ML-DFT (r2SCAN) predicts that Ca$_{6}$Ge$_{14}$Sc$_{9}$Zr$_{5}$ in Pnma, No. 62 has a compression modulus of 77 GPa. ML-DFT (r2SCAN) gives RuTa$_{3}$W$_{2}$ in P4/mmm, No. 123 a modulus of elasticity in shear of 99 GPa. ML-r2SCAN+rVV10 predicts that P42/mnm NiF2(110) on Pm-3m SrZrO3(110) (remark: this method failed a lab check) has a work of separation per unit area of 1.83 J/m^2. ML-r2SCAN+rVV10 predicts that H$_{6}$Mn$_{12}$N$_{4}$O$_{2}$S in P$\bar{1}$, No. 2 has a hole effective mass m$_{p}$* of 4.6 m_e. ML-HSE06 + SOC predicts that an AlAs$_{1-x}$P$_{x}$ (x = 0.1875)/ZnS$_{1-x}$Se$_{x}$ (x = 0.5) heterostructure grown on Zn$_{0.9375}$Cd$_{0.0625}$Se(110) (remark: this method failed a lab check) has a conduction band step from AlAs$_{0.8125}$P$_{0.1875}$ to ZnS$_{0.5}$Se$_{0.5}$ of -0.19 eV. ML-r2SCAN+rVV10 predicts that Hf3Bi in I-4 has a modulus of elasticity in shear of 47.0 GPa. ML-HSE06 with spin-orbit coupling predicts that Na$_{2}$S$_{3}$Ti in C2/c, No. 15 has a predicted E$_{gap}$ of 1.89 eV. ML-r2SCAN+rVV10 gives Br$_{5}$K$_{2}$Rb$_{2}$Tl in P2$_{1}$/c, No. 14 a CBM effective mass of 0.94 m_e. an ML model of a dielectric-dependent hybrid + SOC predicts that a β-(In$_{x}$Ga$_{1-x}$)$_{2}$O$_{3}$ (x = 0.25)/β-Al$_{1.25}$In$_{0.5}$Ga$_{0.25}$O$_{3}$ heterostructure grown on β-Al$_{0.25}$Ga$_{1.75}$O$_{3}$(010) (remark: this method failed a lab check) has a conduction band step from β-In$_{0.5}$Ga$_{1.5}$O$_{3}$ to β-Al$_{1.25}$In$_{0.5}$Ga$_{0.25}$O$_{3}$ of 0.92 eV. ML-r2SCAN+rVV10 predicts that tetragonal HfO$_{2}$(100) with a Mg$_{3}$Sb$_{2}$(0001) overlayer, lattice match 3 (remark: this method failed a lab check) has a work of separation per unit area of 1.51 J/m^2. ML-r2SCAN with HSE06 band edges gives Ga vacancy in Ga2AlN3 in Imm2 (remark: further charges may be stable) a (0/−1) level relative to the valence band maximum of 1.71 eV. ML-r2SCAN+rVV10 gives the (101) surface of ZrCu2Se4 in Pbam a surface energy γ of 0.39 J/m^2. ML-hybrid DFT (HSE06) gives Bi$_{2}$HfRh$_{2}$Ti in Pm, No. 6 a predicted E$_{gap}$ of 1.21 eV. ML-r2SCAN+rVV10 with HSE06 band edges gives ZrSe$_{3}$ monolayer/Ag(100) (remark: this method failed a lab check) an electron injection barrier of 0.33 eV. ML-DFT (r2SCAN) predicts that InPd$_{6}$SbSr$_{2}$ in Ibam, No. 72 has an ω$_{p}$ of 3.00 eV. ML-r2SCAN+rVV10 with HSE06 band edges predicts that Al(110) deposited on AgCoO$_{2}$(10$\bar{1}$0) (remark: this method failed a lab check) has an electron injection barrier of 1.09 eV. ML-DFT (PBEsol) predicts that the (114) surface of LiZrHfN3 in Cmcm has a surface energy γ of 1.44 J/m^2. an ML model of the study of adsorption in HSE06 (starting from r2SCAN's structures) gives the ordered Ba0.5Ca0.5ZnO2 (101) surface in P21/m an energy of hydrogen adsorption with the Heyd–Scuseria–Ernzerhof (HSE06) functional of 0.29 eV. ML-r2SCAN+rVV10 with HSE06 band edges predicts that Ag(111) deposited on As$_{2}$Se$_{3}$(010) (remark: this method failed a lab check) has an electron injection barrier of 0.80 eV. ML-DFT (r2SCAN) predicts that the Mo$_{3}$Pd/a-SiO$_{2}$ interface (remark: a learned potential made the glass; this method failed a lab check) has a Φ$_{m}$,eff of 4.21 eV. ML-DFT (r2SCAN) gives the crystalline ZrC/a-HfSiO$_{4}$ interface (remark: a learned potential made the glass; this method failed a lab check) a Φ$_{m}$,eff of 4.57 eV. ML-HSE06 + SOC gives a GaAs$_{1-x}$P$_{x}$ (x = 0.125)/In$_{x}$Al$_{1-x}$As (x = 0.25) heterostructure grown on InP(001) (remark: this method failed a lab check) a valence band step from In$_{0.25}$Al$_{0.75}$As to GaAs$_{0.875}$P$_{0.125}$ of 0.49 eV. ML-r2SCAN+rVV10 gives Rh$_{2}$Se$_{4}$Zn in Fd$\bar{3}$m, No. 227 a formation enthalpy of -0.59 eV per atom. ML-DFT (r2SCAN) gives the (110) facet of Pd$_{13}$S$_{3}$ in Fd$\bar{3}$m, No. 227 a surface energy γ of 1.25 J/m^2.